At the ML model of a dielectric-dependent hybrid+SOC level, the junction between LaScO₃ and YₓBi₁₋ₓScO₃ (x = 0.5) on a (001) BaSn₀.₅Ti₀.₅O₃ substrate (remark: this method failed a lab check) shows an E_c(Y₀.₅Bi₀.₅ScO₃) - E_c(LaScO₃) of -1.1 eV.

According to ML-DFT (r2SCAN), neutral V_Sc in ScIrAl in P6̄2m (Sc-rich) has an energy of formation of 3.6 eV.

At the ML-DFT (r2SCAN) level, BaSeO3 in P21/m shows an electron band mass of 1.4 m_e.

According to ML-DFT (r2SCAN), Mg7Zn2HgSe2S8 in P3m1 (temperature: 300) has a Tr(κ_L)/3 of the isotopically pure material at 300 K (BTE, r2SCAN functional) of 7 W/m·K.

At the ML-DFT (r2SCAN) level, Sr₂Mg₁₂Ga₄Co₅Ni₃ in C2/m shows a bulk modulus K of 60 GPa.

According to ML-DFT (r2SCAN), Sr₂AgGa in P2 has a free-carrier plasma frequency of 2.2 eV.

At the ML-DFT (PBEsol) level, Rb2V6Ag6Pd3N5 in P-3m1 shows a shear elastic modulus of 44 GPa.

According to ML-DFT (r2SCAN), Ru solute in Ni at 450 K has a Gibbs energy of GB segregation of -0.2 eV.